compound, symmetry, method, ordinary index no at 589 nm (E ⊥ c)
Bi2NiTaO6, R3, ML-r2SCAN+U shifted to the HSE06 gap, 2.63